Learned estimates of DFT results for possibly hypothetical materials (not first-principles results)

According to ML-r2SCAN+rVV10, LuAsO<sub>4</sub> in bilayer form (remark: this method failed a lab check) has a work of separation of 0.394 J/m².

At the ML-r2SCAN+rVV10 level, SnCPH<sub>3</sub>O<sub>3</sub> in bilayer form (remark: this method failed a lab check) shows a work of separation of 0.205 J/m².

According to ML-r2SCAN+rVV10, Ta<sub>2</sub>FeS<sub>6</sub> in bilayer form (remark: this method failed a lab check) has a work of separation of 0.330 J/m².

At the ML-r2SCAN+rVV10 level, bilayer Ta3SeI7 (remark: this method failed a lab check) shows a work of separation of 0.264 J/m².

According to ML-r2SCAN+rVV10, Co<sub>2</sub>Ga<sub>2</sub>Se<sub>5</sub> in bilayer form (remark: this method failed a lab check) has a work of separation of 0.295 J/m².

At the ML-r2SCAN+rVV10 level, Ta<sub>3</sub>Se<sub>4</sub>Cl in bilayer form (remark: this method failed a lab check) shows a work of separation of 0.344 J/m².

According to ML-r2SCAN+rVV10, FeI<sub>3</sub> in bilayer form (remark: this method failed a lab check) has a work of separation of 0.215 J/m².

According to ML-r2SCAN+rVV10, Lu<sub>2</sub>CCl<sub>2</sub> in bilayer form (remark: this method failed a lab check) has a work of separation of 0.236 J/m².

According to ML-r2SCAN+rVV10, bilayer SrBi2O4 (remark: this method failed a lab check) has a work of separation of 0.353 J/m².

At the ML-r2SCAN+rVV10 level, bilayer CaCl2(H2O)2 (remark: this method failed a lab check) shows a work of separation of 0.410 J/m².

According to ML-r2SCAN+rVV10, AuBr in bilayer form (remark: this method failed a lab check) has a work of separation of 0.255 J/m².

At the ML-r2SCAN+rVV10 level, bilayer NbF4 (remark: this method failed a lab check) shows a work of separation of 0.428 J/m².

According to ML-r2SCAN+rVV10, ReTe<sub>2</sub> in bilayer form (remark: this method failed a lab check) has a work of separation of 0.338 J/m².

According to ML-r2SCAN+rVV10, GeSb<sub>2</sub>Te<sub>4</sub> in bilayer form (remark: this method failed a lab check) has a work of separation of 0.328 J/m².

At the ML-r2SCAN+rVV10 level, PdO<sub>2</sub> in bilayer form (remark: this method failed a lab check) shows a work of separation of 0.384 J/m².

According to ML-r2SCAN+rVV10, TaFeTe<sub>3</sub> in bilayer form (remark: this method failed a lab check) has a work of separation of 0.334 J/m².

According to ML-r2SCAN+rVV10, CuC<sub>2</sub>Te<sub>2</sub>O<sub>6</sub>H<sub>6</sub> in bilayer form (remark: this method failed a lab check) has a work of separation of 0.407 J/m².

At the ML-r2SCAN+rVV10 level, bilayer Zr5P2Te4 (remark: this method failed a lab check) shows a work of separation of 0.381 J/m².

At the ML-r2SCAN+rVV10 level, bilayer BiS2 (remark: this method failed a lab check) shows a work of separation of 0.374 J/m².

According to ML-r2SCAN+rVV10, InP<sub>2</sub>S<sub>7</sub> in bilayer form (remark: this method failed a lab check) has a work of separation of 0.224 J/m².

According to ML-r2SCAN+rVV10, bilayer ZrTe3 (remark: this method failed a lab check) has a work of separation of 0.376 J/m².

According to ML-r2SCAN+rVV10, Te<sub>2</sub>AgSe<sub>4</sub> in bilayer form (remark: this method failed a lab check) has a work of separation of 0.392 J/m².

According to ML-r2SCAN+rVV10, AsSiI<sub>3</sub> in bilayer form (remark: this method failed a lab check) has a work of separation of 0.209 J/m².

According to ML-r2SCAN+rVV10, bilayer CoTe (remark: this method failed a lab check) has a work of separation of 0.368 J/m².

At the ML-r2SCAN+rVV10 level, bilayer LuI(OH)2 (group 62) (remark: this method failed a lab check) shows a work of separation of 0.650 J/m².

According to ML-r2SCAN+rVV10, Ca(SH)<sub>2</sub> in bilayer form (remark: this method failed a lab check) has a work of separation of 0.288 J/m².

At the ML-r2SCAN+rVV10 level, GeSb<sub>2</sub>S<sub>6</sub> in bilayer form (remark: this method failed a lab check) shows a work of separation of 0.275 J/m².

According to ML-r2SCAN+rVV10, SiSb<sub>2</sub>Te<sub>4</sub> in bilayer form (remark: this method failed a lab check) has a work of separation of 0.329 J/m².

According to ML-r2SCAN+rVV10, TaCoTe<sub>2</sub> in bilayer form (remark: this method failed a lab check) has a work of separation of 0.372 J/m².

At the ML-r2SCAN+rVV10 level, bilayer V2PdSe6 (remark: this method failed a lab check) shows a work of separation of 0.378 J/m².